{"formula": "zinc(0001)/YLF(101) (scheelite structure)", "xc": "ML-r2SCAN+rVV10 with HSE06 band edges", "electron barrier height [eV]": 3.87}
{"formula": "scandium(0001)/cadmium fluoride (110) (fluorite structure)", "xc": "ML-r2SCAN+rVV10 with HSE06 band edges", "electron barrier height [eV]": -0.03}